These calculated values have been blurred a little, so none is exact

1. 3C-SiC, P_Si-H_i pair: approximate HSE06 +2/0 ionization level above the VBM 0.96 eV
2. corundum (Al2O3), Si_Al-Y_Al complex: approximate HSE06 binding energy of the pair in charge state +1 0.19 eV
3. baddeleyite (ZrO2), Cl replacing an O atom paired with substitutional Sr on the Zr sublattice: approximate HSE06 (remark: the host may rearrange around Cl_O(+3); the host may rearrange around Sr_Zr(+2)) binding energy when E_F lies at the host's own trapped hole's level 0.79 eV
4. bulk 2H-WSe2, first-neighbour pair formed by an extra H atom between lattice sites and the Se monovacancy: approximate HSE06 association energy for v_Se(0) + H_i(+1) → v_Se–H_i(+1) 1.01 eV
5. wurtzite AlN, boron on the aluminum site next to a Ca_Al substitution: approximate HSE06 0/-1 level relative to the VBM 1.55 eV
6. silicon, complex of substitutional antimony on the silicon sublattice and the silicon vacancy: approximate HSE06 neutral complex dissociation energy 2 eV
7. C (Fd-3m), vacant carbon site beside a vacancy on the carbon site: approximate HSE06 Fermi-level-dependent binding energy at the valence band's top 2.99 eV
8. monoclinic HfO2 (P21/c), substitutional C on the O site and H at an interstitial site on neighbouring sites: approximate HSE06 binding energy of the neutral pair 4.32 eV
9. monoclinic Ga2O3, complex of Al substituting for Ga and N at an O site: approximate HSE06 defect-pair binding energy for Al_Ga(0) + N_O(+1) → Al_Ga–N_O(+1) -0.19 eV
10. BN (F-43m), Zr_i in charge state +2, zinc-blende: approximate r2SCAN migration barrier (in all three dimensions) 4 eV
11. wurtzite GaN, complex of Mn at a Ga site and a Zn_Ga substitution: approximate HSE06 0/-1 ionization level above the VBM 1.13 eV
12. α-quartz SiO2, B replacing a Si atom next to a vacant O site: approximate HSE06 E(0/-1) − E_VBM 5.36 eV
13. CdTe (F-43m), migration of interstitial B, zinc-blende, charge +1: approximate HSE06 migration barrier (in all three dimensions) 0.74 eV
14. InGaZnO4 (P2/m), nearest-neighbor pair of the O vacancy and a Sn_Ga substitution, an ordered alloy: approximate HSE06 binding energy of the +1 complex 2.07 eV
15. hafnon, HfSiO4, vacant O site beside P in place of one Si atom: approximate HSE06 transition level below conduction band (+3/+1) 4.47 eV
16. rutile TiO2, Nb on Ti's site next to a vacancy of Ti: approximate HSE06 (remark: sensitive to the host's soft mode; the host may rearrange around Nb_Ti–v_Ti(+1); the host may rearrange around v_Ti(0)) energy released by the reaction Nb_Ti(+1) + v_Ti(0) → Nb_Ti–v_Ti(+1) -0.02 eV